Estimates for ideal, clean interfaces

When a BaMg2As2 (0001) (P-3m1)/GeSe (100) (Pnma) stack is calculated with ML-predicted r2SCAN+rVV10, the work of separation is 0.6 J m⁻². We ran ML-predicted r2SCAN+rVV10 on a Cs2SnCl6 (100) (Fm-3m)/GeAsSe (001) (Pnna) stack and found that its work of separation is 0.2 J m⁻². When a GaSe (0001) (P-6m2)/BAs (110) (F-43m) stack is calculated with ML-predicted r2SCAN+rVV10, the work of separation is 0.3 J m⁻². When P63/mmc NiAs(10-10) on Fm-3m BaSe(100) is calculated with ML-predicted r2SCAN+rVV10 (remark: this method failed a lab check: work of separation), the work of separation is 0.5 J m⁻². When Fm-3m ThN(100) on Pmc21 AlGaN2(110) [wurtzite (10-10)] is calculated with ML-predicted r2SCAN+rVV10 (remark: this method failed a lab check: work of separation), the work of separation is 2.1 J m⁻². When a TiSi2 (001) (Fddd)/LaRh2 (111) (Fd-3m) stack is calculated with ML-predicted r2SCAN+rVV10, the work of separation is 3 J m⁻². When an YGe (001) (Cmcm)/CoSn2 (110) (I4/mcm) stack is calculated with ML-predicted r2SCAN+rVV10, the work of separation is 1.9 J m⁻². When Fm-3m TiN(100) on Pm-3m ScAl3(111) is calculated with ML-predicted r2SCAN+rVV10, the work of separation is 1.6 J m⁻². When I4/mmm TiAl3(112) on Pnma Sb2Se3(100) is calculated with ML-predicted r2SCAN+rVV10 (remark: this method failed a lab check: work of separation), the work of separation is 1.3 J m⁻². When a LaSb (100) (Fm-3m)/TiAl (001) (P4/mmm) stack is calculated with ML-predicted r2SCAN+rVV10, the work of separation is 2.3 J m⁻². We ran ML-predicted r2SCAN+rVV10 on Pm-3m TiIr3(111) on P63/mmc Ti2GaN(0001) and found that its work of separation is 6 J m⁻². When an Au2O3 (010) (Fdd2)/LiCoO2 (0001) (R-3m) stack is calculated with ML-predicted r2SCAN+rVV10, the work of separation is 1.8 J m⁻². We ran ML-predicted r2SCAN+rVV10 on a Li (110) (Im-3m)/ZnSnSb2 (110) (I-42d) stack (remark: this method failed a lab check: work of separation) and found that its work of separation is 1.5 J m⁻². We ran ML-predicted r2SCAN+rVV10 on a LaScO3 (001) (Pnma)/PtP2 (110) (Pa-3) stack and found that its work of separation is 1.5 J m⁻². We ran ML-predicted r2SCAN+rVV10 on Pm-3m Ba3SnO(100) on P4/nmm ThOS(001) (remark: this method failed a lab check: work of separation) and found that its work of separation is 1.2 J m⁻². We ran ML-predicted r2SCAN+rVV10 on a Pt (001)/LiGaO2 (100) stack (remark: this method failed a lab check: a work of adhesion's change between two substrates) and found that its work of separation is 2 J m⁻². When a PdTe (10-10) (P6_3/mmc)/CaZrO3 (100) (Pnma) stack is calculated with ML-predicted r2SCAN+rVV10 (remark: this method failed a lab check: work of separation), the work of separation is 0.6 J m⁻². We ran ML-predicted r2SCAN+rVV10 on a BaAg2 (011) (Imma)/Pd2Ge (10-10) (P-62m) stack and found that its work of separation is 1.8 J m⁻². When a LaTe (100) (Fm-3m)/Nb3Au (100) (Pm-3n) stack is calculated with ML-predicted r2SCAN+rVV10, the work of separation is 1.8 J m⁻². We ran ML-predicted r2SCAN+rVV10 on a Ru2B3 (10-12) (P6_3/mmc)/Hf3Ge2 (100) (P4/mbm) stack and found that its work of separation is 4.7 J m⁻². We ran ML-predicted r2SCAN+rVV10 on Fm-3m Co(100) on P-421m BaS3(001) (remark: this method failed a lab check: work of separation) and found that its work of separation is 2.8 J m⁻². We ran ML-predicted r2SCAN+rVV10 on a Zr5Te4 (110) (I4/m)/Ir (100) (Fm-3m) stack and found that its work of separation is 2.9 J m⁻². We ran ML-predicted r2SCAN+rVV10 on F-43m GaAs(111)B on Fm-3m ThO2(111) and found that its work of separation is 0.9 J m⁻². We ran ML-predicted r2SCAN+rVV10 on a Sn (100)/MoSi2 (101) stack (remark: this method has passed no lab check, and failed one on pairs that react) and found that its work of separation is 1.7 J m⁻².